Estimates, from a fitted model

# ML-estimated band gap [eV]; ML-estimated melting temperature [K]
Ba5 Be4 Dy8 O21 5.41 2088
Cs0.8Rb1.2Ag2SnS4 2.59 1010
In1.6Cu0.3Se2.7 1.16 1225
Ba1 Co1 Nd2 Te5 0.50 1496
Ba1.07Sr0.93ZnWO6 3.58 1864
SeSr2Te (Fm-3m) 3.65 2102
BiOBr0.71I0.29 1.99 911
K1 O12 S2 Ta3 4.01 1323
Ga0.01In0.99N 0.88 1650
Cr0.04Si3Bi3.96S12 1.42 1082
Al2 As1 Rb3 S11 2.54 811
Ba2MnAg1.85Na0.01Se2O2 1.22 1461
As2 Ba1 Cr1 O7 2.73 1528
O8 P2 Pb1 Tl2 3.71 1089
Ag9 Rb3 S16 Ta4 2.54 1020
Ga2 Mn1 O6 Zn1 (Cmmm, no. 65) 2.30 1537